Wherever a method is named below, the value is a machine-learned estimate of what it would give, not a calculation or measurement. Some random noise has been added.

For Hf on Al's site next to Si on O's site in α-Al2O3 (R-3c), we find the surrogate DFT-HSE06 binding energy (positive if they attract) (between neutral defects) to be 3.8 eV.
For a Cl_S-Ni_i pair in zinc-blende ZnS (F-43m), the surrogate DFT-HSE06 Eb (isolated defects minus complex) for neutral defects is 0.9 eV.
The surrogate DFT-HSE06 association energy for neutral pair from neutral constituents (positive = bound) for Cr_i-O_N in hexagonal boron nitride is about 1.24 eV.
The predicted binding energy (positive if they attract) (between neutral defects) for Al$_{Ti}$–Re$_{Ti}$ in tetragonal SrTiO$_3$ (I4/mcm, no. 140), using surrogate DFT-HSE06, is 1.24 eV.
Using surrogate DFT-HSE06, we find that the E_bind (neutral pair from neutral constituents, > 0 is attractive) for C on O's site next to interstitial S in cubic Sc2O3 (Ia-3) is about 3.0 eV.
Turning to a Ti–Cu defect pair (TiIn–CuIn) in bixbyite diindium trioxide, the surrogate DFT-HSE06 association energy for neutral defects (isolated defects minus complex) amounts to 1.7 eV.
The association energy for neutral pair from neutral constituents (positive = bound) that surrogate DFT-HSE06 assigns to a Cd atom occupying a B lattice site neighboring the Cr interstitial in c-boron nitride is 4.6 eV.
Note on Li on Sc's site next to interstitial Nb in cubic Sc2O3 (Ia-3): binding energy (positive if they attract) (between neutral defects) with surrogate DFT-HSE06 is 8.0 eV.
For the binding energy of the complex for neutral pair from neutral constituents (energy released on pairing) for the complex formed by vanadium at an interstitial site and Li incorporated on the Ge sublattice in α-quartz GeO2, the surrogate DFT-HSE06 value is 9.8 eV.
The surrogate DFT-HSE06 value of the E_bind for neutral defects (> 0 is attractive) for a pair made of a vacancy on the Zr sublattice and Hf-site B (VZr–BHf) in HfZrO4 (HZO) (Pc, no. 7, compositionally ordered alloy) is about -0.43 eV.
The short answer is that the surrogate DFT-HSE06 E_bind (neutral pair from neutral constituents, energy cost of separating the pair) for N at an interstitial site next to Cu at an interstitial site in 4H-silicon carbide is 2.5 eV.
The surrogate DFT-HSE06 number for the binding energy (positive if they attract) (between neutral defects) of P on Sb's site next to interstitial Ru in zinc-blende GaSb (F-43m) is about 0.7 eV.
For the zinc–gallium complex (Zn$_{\mathrm{i}}$–Ga$_{\mathrm{Zn}}$) in cubic zinc telluride, the surrogate DFT-HSE06 pairing energy (neutral defects, > 0 is attractive) is 0.25 eV.
